YAlF6 [P21/c] / ML-r²SCAN+rVV10 / elastic modulus: 97 GPa